| Compound | Symmetry | System | Functional | Result |
|---|---|---|---|---|
| Ba₂OsO₆ | Fm3̄m | (110) facet | ML-BEEF-vdW, on RPBE's structures | H adsorption energy (BEEF-vdW) -1.10 eV |
| MnHf4O10 | I41/a | (211) surface | ML-r²SCAN | adsorption energy of CO calculated with the r²SCAN functional -1.13 eV |
| Zn12Fe2Si4Ir3 | P4/mmm | (110) surface | ML-RPBE | RPBE-calculated chlorine adsorption energy ΔE_Cl* -1.18 eV |
| Ir₃Ni₅ | Cmmm | (221) facet | ML-r²SCAN | r²SCAN ΔE_ads(H) -0.68 eV |
| ZrRhGe | Pnma | (101) facet | ML-r²SCAN | r²SCAN ΔE_ads(H) -0.94 eV |
| Na₈As₂Te | Immm | (011) facet | ML-RPBE | RPBE-calculated hydrogen adsorption energy ΔE_H* 0.53 eV |
| CaLaY₂Fe | P4/mmm | (102) facet | ML-RPBE | adsorption energy of OH calculated with the RPBE functional -2.19 eV |
| La2Y8Th2C15 | P2/m | (001) surface | ML-RPBE | RPBE-calculated nitrogen adsorption energy ΔE_N* -1.21 eV |
| Ba₄Ca₄CuN₂ | C2/m | (010) facet | ML-r²SCAN | r²SCAN ΔE_ads(H) -0.88 eV |
| CaPd₂Al₃ | P6/mmm | (303̄1) facet | ML-RPBE | RPBE-calculated carbon adsorption energy ΔE_C* 2.55 eV |
| Ti₃Te₄ | P6₃/m | (0001) facet | ML-r²SCAN | r²SCAN ΔE_ads(H) -0.77 eV |
| platinum diphosphide | Fm3̄m | (110) facet | ML-RPBE | adsorption energy of H₂O calculated with the RPBE functional -0.46 eV |
| NbAlIn₂MoPdO₁₁ | P1̄ | (103̄) facet | an ML model of the study of adsorption in HSE06 (starting from r²SCAN's structures) | HSE06 adsorption energy of F 0.25 eV |
| Mn₅Zn₂Ge | I4/mmm | (114) facet | ML-RPBE | RPBE-calculated hydrogen adsorption energy ΔE_H* -0.66 eV |
| Th₂Co₂Sn | Immm | (001) facet | ML-RPBE | RPBE-calculated nitrogen adsorption energy ΔE_N* -1.61 eV |
| Hf₂Zr₃SnO₆ | R3m | (112̄0) facet | ML-RPBE | RPBE-calculated hydrogen adsorption energy ΔE_H* -0.72 eV |
| lithium nickel vanadate | P4₁22 | (110) facet | ML-r²SCAN | r²SCAN ΔE_ads(H) -0.71 eV |
| SGe₂ | Cmmm | (111) facet | ML-RPBE | RPBE-calculated chlorine adsorption energy ΔE_Cl* -0.60 eV |
| LiCo₂B₄ | Immm | (001) facet | ML-r²SCAN | r²SCAN ΔE_ads(O) -0.93 eV |
| Pt₅GeP | P4/mmm | (001) facet | ML-RPBE | RPBE-calculated hydrogen adsorption energy ΔE_H* -0.34 eV |
| Pm₃Mg₅ | Pc | (102̄) facet | ML-RPBE | RPBE-calculated carbon adsorption energy ΔE_C* 1.67 eV |
| SrGe2O5 | Pm | (10-1) surface | an ML model of the study of adsorption in HSE06 (starting from r²SCAN's structures) | HSE06 adsorption energy of F 1.19 eV |
| iron platinum | P4/mmm | (001) facet | ML-r²SCAN | r²SCAN ΔE_ads(O) -0.53 eV |
| LaNi₂Ge₂ | I4/mmm | (103) facet | ML-RPBE | RPBE-calculated nitrogen adsorption energy ΔE_N* 0.00 eV |